Estimates for ideal, clean interfaces

Calculations on a MAX-phase Ti2GaN(0001)/rhombohedral MgTiO3(0001) junction with ML-r²SCAN+rVV10 (remark: this method failed a lab check: work of separation) yield a separation work of 3.01 J/m2.